Task: estimate the ML-r2SCAN result for intermetallic PdPtAu2 (space group R3m, no. 160).
Answer: real part of the dielectric function at 633 nm -10

Task: estimate the ML-r2SCAN result for HfTiV2Ge2 (hafnium titanium vanadium germanide) (space group I4mm, no. 107).
Answer: real part of the dielectric function at 633 nm 1